# Estimates from a network trained on simulations (not calculations)

| compound | space group | theory | remark | result |
|---|---|---|---|---|
| Cu2Mg3Au2 | C2/m | ML-r2SCAN | - | predicted band gap 0.00 eV |
| Na5ZnGe3O6 | I4/mmm | ML-r2SCAN+rVV10 | - | shear modulus G 35.3 GPa |
| Sc12RhIn3 | P4/mmm | ML-r2SCAN | - | predicted band gap 0.00 eV |
| glassy gallium-germanium-silicon-arsenic-selenium (13 at.% Ga, 53 at.% Ge, 5 at.% Si, 9 at.% As and 20 at.% Se) | - | an ML model of a learned potential | - | mass density 4.75 g/cm³ |
| Si0.09375Ge0.90625/Si0.9375Sn0.0625 on Si0.90625Ge0.09375(001) | - | ML-HSE06 with spin–orbit coupling | this method failed a lab check | conduction band lineup (Si0.9375Sn0.0625 measured from Si0.09375Ge0.90625) -0.37 eV |
| PdCu on a Si(110) substrate | - | ML-r2SCAN with HSE06 band edges | this method failed a lab check | electron injection barrier 0.58 eV |
| SnTe6Mo3Se3 | P21/m | ML-HSE06 | - | predicted band gap 0.17 eV |
| TlSr2PrCe4O12 | Pm | ML-r2SCAN | - | heat of formation -3.29 eV per atom |
| amorphous SiO2/HfO2 with an oxide layer of 50% P and 50% Ra | - | ML-r2SCAN | a learned potential made the glass; this method failed a lab check; the HfO2 is largely crystalline | threshold-voltage change (ΔV_TH) -0.853 V |
| Sc5Ag4Te | R-3m | ML-r2SCAN | - | ρ(300 K) 64 μΩ·cm |
| PbPtTeO6 | P-31c | ML-r2SCAN | - | shear modulus G 46.1 GPa |
| Cs3NbCu3AgF21 | C2/m | ML-HSE06 | - | predicted band gap 1.82 eV |
| LaHf5Al2Zn2Pt14 | Pm | ML-r2SCAN, quasi-harmonic to first order | - | mean linear thermal expansion coefficient at room temperature from r2SCAN 9.1 ×10⁻⁶ K⁻¹ |
| Si0.21875Ge0.78125/Si on AlAs(001) | - | ML-HSE06 with spin–orbit coupling | this method failed a lab check | valence band lineup (Si0.21875Ge0.78125 measured from Si) 0.44 eV |
| SiO2/HfO2 (amorphous, oxide dipole layer with Cs/Ag = 75/25) | - | ML-r2SCAN | a learned potential made the glass; this method failed a lab check; the HfO2 is largely crystalline | threshold-voltage change (ΔV_TH) -2.022 V |
| Dy2SnO5 | Pbam | ML-r2SCAN | - | shear modulus G 83 GPa |